Crystal; Theory; Remark; Conduction band offset (second layer relative to the first layer) [eV]
BiYO₃–LaGa₀.₂₅Sc₀.₇₅O₃ heterointerface, coherently strained to (001)-oriented La₀.₅Bi₀.₅InO₃; an ML model of a dielectric-dependent hybrid+SOC; this method failed a lab check; 1.61
lanthanum aluminate–yttrium orthoaluminate heterointerface, coherently strained to (001)-oriented SrTiO₃; an ML model of a dielectric-dependent hybrid+SOC; this method failed a lab check; 1.42
calcium hafnate–calcium stannate heterointerface, coherently strained to (001)-oriented Y₀.₅Bi₀.₅ScO₃; an ML model of a dielectric-dependent hybrid+SOC; this method failed a lab check; -2.22
β-Al₀.₅In₀.₂₅Ga₁.₂₅O₃–β-AlIn₀.₂₅Ga₀.₇₅O₃ heterointerface, coherently strained to (001)-oriented β-Al₁.₂₅Ga₀.₇₅O₃; an ML model of a dielectric-dependent hybrid+SOC; this method failed a lab check; 0.38
β-Al₀.₇₅In₀.₂₅GaO₃–β-Al₀.₇₅In₀.₅Ga₀.₇₅O₃ heterointerface, coherently strained to (2̄01)-oriented β-Ga₂O₃; an ML model of a dielectric-dependent hybrid+SOC; this method failed a lab check; -0.31
CaTiO3/K0.5Ag0.5Ta0.25Nb0.75O3 on PbSnO3(001); an ML model of a dielectric-dependent hybrid+SOC; this method failed a lab check; -0.58
β-AlIn0.25Ga0.75O3/β-AlGaO3 on β-Al1.25In0.5Ga0.25O3(−201); an ML model of a dielectric-dependent hybrid+SOC; this method failed a lab check; 0.15
LaSc₀.₇₅Y₀.₂₅O₃–Ba₀.₅Pb₀.₅SnO₃ heterointerface, coherently strained to (001)-oriented PbSn₀.₅Ti₀.₅O₃; an ML model of a dielectric-dependent hybrid+SOC; this method failed a lab check; -3.23